A fitted model's guesses for possibly hypothetical materials (not calculations).

1. TaIrSe [No. 14]: ML-r²SCAN highest plasma frequency 1.63 eV
2. Y₄NiTe₂Ti [No. 10]: ML-r²SCAN highest plasma frequency 1.96 eV
3. TiAsN₂ [No. 122]: ML-r²SCAN highest plasma frequency 3.54 eV
4. CaPd₉Bi₂ [No. 123]: ML-r²SCAN highest plasma frequency 2.68 eV
5. Y₇Mg₁₄Sn₄Au₁₅ [No. 8]: ML-r²SCAN highest plasma frequency 3.94 eV
6. MgIn3Ge2 [Cmmm]: ML-r²SCAN highest plasma frequency 8.17 eV
7. TiTaN₂ [No. 123]: ML-r²SCAN highest plasma frequency 9.42 eV
8. Sc₂MgPd₄Al [No. 166]: ML-r²SCAN highest plasma frequency 5.63 eV
9. Sr₅InFe₂PdRh₂ [No. 166]: ML-r²SCAN highest plasma frequency 2.33 eV
10. SiNi9SbAs2 [P4/mmm]: ML-r²SCAN highest plasma frequency 4.10 eV
11. BaRu₆Sn₂ [No. 123]: ML-r²SCAN highest plasma frequency 3.92 eV
12. Sc₅Fe₁₂Si₁₂Ni₄Sb₄ [No. 71]: ML-r²SCAN highest plasma frequency 2.00 eV
13. Y₁₀Ga₃P₃ [No. 189]: ML-r²SCAN highest plasma frequency 1.48 eV
14. Hf₃ZrTa₂Cu₆Pt₃₂ [No. 166]: ML-r²SCAN highest plasma frequency 3.60 eV
15. Ca3Mg3Ge2 [P-62m]: ML-r²SCAN highest plasma frequency 3.65 eV
16. Mo₂Pt₉Pd [No. 123]: ML-r²SCAN highest plasma frequency 4.12 eV
17. Y₂Ni₃ZnSb₄ [No. 115]: ML-r²SCAN highest plasma frequency 3.41 eV
18. ScPtZn₃ [No. 11]: ML-r²SCAN highest plasma frequency 4.73 eV
19. Nd₂MgCo₅B₂ [No. 127]: ML-r²SCAN highest plasma frequency 2.89 eV
20. LiCaY2Sc4Se8 [I-4m2]: ML-r²SCAN highest plasma frequency 3.91 eV
21. Hf₆GeSe₅ [No. 12]: ML-r2SCAN+rVV10 highest plasma frequency 3.92 eV
22. ScZnCH [No. 166]: ML-r²SCAN highest plasma frequency 2.06 eV
23. V6NiMo12Pd2Ru15 [Cmcm]: ML-r²SCAN highest plasma frequency 4.26 eV
24. NiIr3 [Imm2]: ML-r²SCAN highest plasma frequency 6.81 eV